Read every value below as a machine-learned estimate of what the stated method would give, not as a calculation or measurement. Some random noise has been added.

Applied to a defect pair in GaSb (F-43m) with one Hf atom in place of a host Ga atom next to Te occupying one Sb site, ML-HSE06 gives the neutral-pair binding energy as about 0.4 eV.
The short answer is that the ML-HSE06 binding energy (drop in energy from two distant neutral defects to one neutral pair) for rock-salt MgO containing the N_i defect and interstitial Zr as nearest neighbours is 7.64 eV.
System: ZrO2 containing an extra Co atom between lattice sites and an interstitial B atom as nearest neighbours (remark: all defects neutral); functional: ML-HSE06; defect-pair binding energy: 0.41 eV.
In the case of a complex of a vacancy on the Hf sublattice and interstitial Li at nearest-neighbour separation in HfZrO4 (Pc), the defect binding energy (pair and separate parts all uncharged, positive means bound) from ML-HSE06 is about 6.03 eV.
Next is an extra Ag atom between lattice sites directly beside the Fe_i defect in CdTe, where ML-HSE06 puts the association energy (energy released on pairing, with all species neutral) at about 0.8 eV.
At the ML-HSE06 level, the neutral-state binding energy for a defect pair in zinc-blende GaAs with a single Bi atom replacing Ga next to the V_Ga defect is 2.40 eV.
According to ML-HSE06, the binding energy for a single Ta interstitial directly beside Ag at an interstitial site in litharge-type SnO (remark: all defects neutral) equals 0.02 eV.
At the ML-HSE06 level, the neutral-pair binding energy (positive when the pair is more stable than its separate neutral parts) for quartz-type GeO2 containing interstitial Ag and a single F atom replacing O as nearest neighbours is 0.6 eV.
We report the ML-HSE06 pair dissociation energy (energy needed to split the neutral pair into isolated neutral defects) for the nearest-neighbour pair of substitutional Sb on the P site and substitutional C on the P site in InP (F-43m) as 0.1 eV.
The value we adopt for the ML-HSE06 neutral-state binding energy of the centre in zircon, ZrSiO4 resulting from the capture of the Fe interstitial by an empty Zr lattice site is 10.7 eV.
In the case of an interstitial Ni atom directly beside the V_Ti defect in SrTiO3 (I4/mcm), the pair stabilization energy (energy saved by combining two neutral defects into a neutral complex) from ML-HSE06 is 7.8 eV.
Density functional theory with ML-HSE06 puts the binding energy (separated minus paired, all defects neutral) for the first-neighbour pair formed by an extra O atom between lattice sites and Si on the O sublattice in LaAlO3 (R-3c) at about 4.0 eV.
System: interstitial Sc next to one Br atom in place of a host Te atom in ZnTe (F-43m); functional: ML-HSE06; binding energy (separated minus paired, all defects neutral): -0.2 eV.
The ML-HSE06 result for the pair binding energy (energy of the isolated neutral defects minus that of the neutral pair) of Sn at a site normally held by B with the Sb-on-N substitution as its nearest neighbour in BN (P63/mmc) is about 2.35 eV.
The neutral-pair binding energy (positive when the pair is more stable than its separate neutral parts) obtained with ML-HSE06 for a defect pair in InGaAs2 with a vacant Ga site next to substitutional Ag on the Ga site is about -0.01 eV.
With exchange and correlation described by ML-HSE06, the association energy (energy released on pairing, with all species neutral) for the 1NN complex of an interstitial Li atom with one Li atom in place of a host In atom in InGaZnO4 (P2/m) is 3.88 eV.
